All values below are estimates from a machine-learned model of what the named method would give, not calculations or measurements. Some random noise has been added.

Estimated binding energy (positive if they attract) (between neutral defects) for a complex of a P atom occupying a Zr lattice site and Na at an interstitial site (P(Zr)–Na(i)) in monoclinic zirconia (ML-estimated HSE06): 1.4 eV.
We report the ML-estimated HSE06 binding energy (positive if they attract) (between neutral defects) for Fe on Cu's site next to interstitial Zn in Cu2O (Pn-3m) as 2.11 eV.
With exchange and correlation described by ML-estimated r2SCAN, the interface segregation energy for the Ca2N (relaxed from COD 2200084)/Si (111) interface with carbon occupying one Si site (remark: an idealized interface) is -0.4 eV.
With the ML-estimated r2SCAN functional, the minimum segregation energy (interface minus semiconductor interior, at the most favourable site) for the carbon-on-Si substitution in the interfacial region of WSi2/SiGe (110) (remark: an idealized interface) works out to about -1.4 eV.
Within ML-estimated HSE06, the association energy (energy cost of separating the pair) for neutral defects for Be on Si's site next to Co on Si's site in diamond cubic Si (Fd-3m) comes to 0.7 eV.
In the ML-estimated r2SCAN description of substitutional bismuth in the interfacial region of MnSi/SiGe (001) (remark: an idealized interface), the segregation energy per dopant atom is about -0.7 eV.
The short answer is that the ML-estimated r2SCAN segregation energy (dopant energy at the best interface site minus that inside the semiconductor) for an interface between GdSi2 and Si (001) containing one niobium atom in an interstitial position (remark: an idealized interface) is -2.66 eV.
For a system consisting of the Au (001)-on-NaCl (001) interface carrying a sheet density of 6.5e14 hydrogen atoms per cm² (remark: not checked against measurements), the ML-estimated r2SCAN relaxed film-substrate work of separation is about 0.3 J/m^2.
System: Fe_i–Au_i in α-Ge; functional: ML-estimated HSE06; complex binding energy (neutral defects, positive if bound): 0.6 eV.
Our ML-estimated HSE06 estimate of the association energy (positive if bound) for neutral defects for As on P's site next to interstitial Co in zinc-blende InP (F-43m) is about 0.50 eV.
As for La on Ge's site next to interstitial W in diamond-cubic Ge (Fd-3m), the binding energy (positive if they attract) (between neutral defects) with ML-estimated HSE06 comes out at about 2.2 eV.
The ML-estimated HSE06 number for the pairing energy (isolated defects minus complex) for neutral pair from neutral constituents of the complex formed by a substitutional Sb dopant and a substitutional Y dopant (Sb(Ge)–Y(Ge)) in α-Ge is 1.8 eV.
